A machine-learned model estimated all of the following values to approximate the stated functional; they are not calculations or measurements. Some random noise has been added.

For the As-on-Ti substitution immediately neighbouring the Ti vacancy in rutile TiO2, the neutral-pair binding energy (positive when the pair is more stable than its separate neutral parts) at the surrogate HSE06 level of theory is 3.4 eV.
For the pair binding energy (energy of the isolated neutral defects minus that of the neutral pair) for Si2N2O with interstitial Ni sitting right next to a single Nb atom replacing N, the surrogate HSE06 value is about 1.2 eV.
Going by surrogate HSE06, the binding energy for monolayer MoTe2 with O at a site normally held by Mo sitting right next to substitutional Li on the Te site (remark: all defects neutral) should be about 1.94 eV.
Within surrogate HSE06, the neutral-pair binding energy (positive when the pair is more stable than its separate neutral parts) for In2O3 containing an extra Ni atom between lattice sites and Si occupying one In site as nearest neighbours comes to 0.9 eV.
For one C atom in place of a host As atom immediately neighbouring interstitial C in zinc-blende GaAs, we find the surrogate HSE06 pair binding strength (energy by which the neutral pair lies below its separate neutral constituents) to be 2.64 eV.
The surrogate HSE06 functional places the defect binding energy (pair and separate parts all uncharged, positive means bound) for Se substituting for As and substitutional B on the Ga site on neighbouring sites in GaAs (F-43m) at about 0.05 eV.
We report the surrogate HSE06 binding energy for Pd occupying one Si site and a vacancy on the O sublattice on neighbouring sites in SiO2 (P3221) (remark: all defects neutral) as about 4.5 eV.
Question: For a pair of adjacent defects in wurtzite BeO comprising a single Si atom replacing O and a single As atom replacing O, what is the pair binding energy (energy of the isolated neutral defects minus that of the neutral pair) in surrogate HSE06? Answer: about 2.1 eV.
Applied to Cl occupying one As site with Cr occupying one Al site as its nearest neighbour in AlAs (remark: all defects neutral), surrogate HSE06 gives the pairwise binding energy as 0.56 eV.
Note that the surrogate HSE06 defect-pair binding energy (all species neutral, positive for attraction) for the product of an extra Al atom between lattice sites falling into a vacancy left by a missing In atom in zinc-blende InP is 4.9 eV.
